Provenance: each value below was estimated by a machine-learned model emulating the named method, and none was calculated or measured. Some random noise has been added.

For the nearest-neighbour pair of B substituting for Ti and Ag at an interstitial site in SrTiO3 (remark: all defects neutral), we find the ML-estimated HSE06 binding energy to be 4.2 eV.
The ML-estimated HSE06 number for the pair dissociation energy (energy needed to split the neutral pair into isolated neutral defects) of the 1NN complex of Ca on the Ge sublattice with the Li interstitial in SiGe, ordered as zinc blende (the real alloy is random) is 1.91 eV.
If ML-estimated r2SCAN is used for Se occupying one Si site at the interface of amorphous Al0.6Hf0.4O1.7 on SiGe(001) (remark: an idealized interface; a learned potential made the glass), the resulting interface segregation energy is about -1.4 eV.
The ML-estimated r2SCAN+rVV10 work of separation (relaxed separated slabs minus the joined interface, per unit area, with the impurity on its preferred side) for an interface holding Cl at 1.50 monolayer coverage between Sr(111) and V2C(111) (ζ-Fe2N structure) (remark: this method has passed no lab check, and failed one on pairs that react) is 1.0 J/m2.
